formula, space group, method, shear modulus [GPa]
hafnium tungsten nitride (HfW2N2), "C2/m, #12", ML-r2SCAN, 156
MgOHBr, "Pnma, #62", ML-r2SCAN+rVV10, 20
Sc8Te4Se7S, "Fmmm, #69", ML-r2SCAN+rVV10, 32
VSr5GeSb3As4, "R3m, #160", ML-r2SCAN, 23
Pd-V-Au compound Pd2VAu4, "C2/m, #12", ML-r2SCAN, 44
CuAu2O4, I-42d, ML-r2SCAN+U, 40
Ga2Sn3Sb2Pd8, "P-6, #174", ML-r2SCAN, 37
Y2PdSn3, Cm, ML-r2SCAN, 24
Mg-Ti-Zn-Co compound MgTi6Zn2Co9, "P2_1/c, #14", ML-r2SCAN, 92
SnNaKH2O4, "P-1, #2", ML-r2SCAN+rVV10, 20
La-Ag-Sc compound La3Ag3Sc8, "Immm, #71", ML-r2SCAN, 25
ordered Sn0.5Ge0.5Se, "P6_3mc, #186", ML-r2SCAN+rVV10, 18